Surrogate-model predictions

| compound | method | remark | result |
|---|---|---|---|
| PbTe(100) [Fm3̄m] grown on CaO₂(001) [I4/mmm] | ML-estimated r2SCAN+rVV10 | - | interface separation energy 0.41 J/m² |
| MgSb₂O₆(100) [P4₂/mnm] grown on LuN(100) [Fm3̄m] | ML-estimated r2SCAN+rVV10 | - | interface separation energy 1.71 J/m² |
| SrO(100) [Fm3̄m] grown on MgH₂(100) [P4₂/mnm] | ML-estimated r2SCAN+rVV10 | - | interface separation energy 0.58 J/m² |
| ScSb(100) [Fm3̄m] grown on RuO₂(110) [P4₂/mnm] | ML-estimated r2SCAN+rVV10 | - | interface separation energy 2.48 J/m² |
| Bi(0001) [R3̄m] grown on Sc₂C(0001) [P3̄m1] | ML-estimated r2SCAN+rVV10 | - | interface separation energy 1.45 J/m² |
| Ti₂AlC(0001) [P6₃/mmc] grown on Mo₂B(101) [I4/mcm] | ML-estimated r2SCAN+rVV10 | - | interface separation energy 4.83 J/m² |
| Fm-3m Au(110) on C2/c Ba2ZnO3(001) | ML-estimated r2SCAN+rVV10 | this method failed a lab check: work of separation | interface separation energy 1.01 J/m² |
| Hf₃Ge₂(100) [P4/mbm] grown on Mo₅Si₃(110) [I4/mcm] | ML-estimated r2SCAN+rVV10 | - | interface separation energy 3.97 J/m² |
| NbGa₃(001) [I4/mmm] grown on HoS(100) [Fm3̄m] | ML-estimated r2SCAN+rVV10 | - | interface separation energy 2.18 J/m² |
| TiB₂(101̄2) [P6/mmm] grown on LiZn(110) [Fd3̄m] | ML-estimated r2SCAN+rVV10 | - | interface separation energy 2.71 J/m² |
| I4/mmm Sr2ZnN2(001) on Pnnm CaCl2(110) | ML-estimated r2SCAN+rVV10 | - | interface separation energy 0.36 J/m² |
| Nb(110)/Si-terminated W5Si3-type Mo₅Si₃(110) | ML-estimated r2SCAN+rVV10 | this method has passed no lab check, and failed one on pairs that react | work of interfacial separation per unit area 4.24 J/m² |
| BaSnO₃(110) [Pm3̄m] grown on Ca₃WO₆(101̄) [P2₁/c] | ML-estimated r2SCAN+rVV10 | - | interface separation energy 2.68 J/m² |
| Na(110) [Im3̄m] grown on Mn₅Ge₃(101̄0) [P6₃/mcm] | ML-estimated r2SCAN+rVV10 | - | interface separation energy 1.17 J/m² |
| P63/m Nb3S4(11-20) on Pm-3m LaSn3(100) | ML-estimated r2SCAN+rVV10 | - | interface separation energy 1.2 J/m² |
| Ag(111)/scheelite-type SrMoO₄(112) | ML-estimated r2SCAN+rVV10 | this method failed a lab check: a work of adhesion's change between two substrates | work of interfacial separation per unit area 0.59 J/m² |